According to ML-r²SCAN, CrMnGaC (P-3m1) has a Young's modulus of elasticity of 264 GPa.
According to ML-PBEsol, YPdSi2 (Pnma) has a Young's modulus of elasticity of 162 GPa.
At the ML-r²SCAN level, Lu2Mo3S12 (Pbcn) shows a Young's modulus of elasticity of 29 GPa.
According to ML-r²SCAN+U, MnSiO3 (manganese metasilicate) (Cmmm) has a Young's modulus of elasticity of 155 GPa.
According to ML-r²SCAN+U, MnRhZrO5 (Cc) has a Young's modulus of elasticity of 190 GPa.
At the ML-r²SCAN+rVV10 level, NaLiAlInTe4 (Pna2_1) shows a Young's modulus of elasticity of 25 GPa.
According to ML-r²SCAN, Rh2InAg (Fm-3m) has a Young's modulus of elasticity of 151 GPa.
According to ML-r²SCAN, TiNiRuGa (P4/mnc) has a Young's modulus of elasticity of 224 GPa.
According to ML-r²SCAN+U, Li5Al3Ti2O10 (P-1) has a Young's modulus of elasticity of 252 GPa.
According to ML-r²SCAN+rVV10, AuGaZrO4 (P2/c) has a Young's modulus of elasticity of 130 GPa.
At the ML-r²SCAN+rVV10 level, Pt3Au3Te8 (R-3m) shows a Young's modulus of elasticity of 50 GPa.
According to ML-r²SCAN, Sc2Bi3Ga5 (Ibam) has a Young's modulus of elasticity of 56 GPa.
At the ML-r²SCAN level, LiBaF3 (lithium barium fluoride) (Pm-3m) shows a Young's modulus of elasticity of 120 GPa.
According to ML-r²SCAN+U, CrPb2O6 (P-1) has a Young's modulus of elasticity of 92 GPa.
At the ML-r²SCAN level, BaNiPt6 (C2/m) shows a Young's modulus of elasticity of 147 GPa.
At the ML-r²SCAN level, Sr4OF6 (P6_3mc) shows a Young's modulus of elasticity of 73 GPa.